ZnAlAsSe in R3m by ML-r2SCAN => mean phonon frequency 197 cm-1
Co3Sn3Te4Se2O18 in P4mm by ML-r2SCAN => mean phonon frequency 332 cm-1
VRu₃O₁₂ in P6₃cm by ML-r2SCAN => mean phonon frequency 386 cm-1
K₂SnF₆ in P-3m1 by ML-r2SCAN => mean phonon frequency 235 cm-1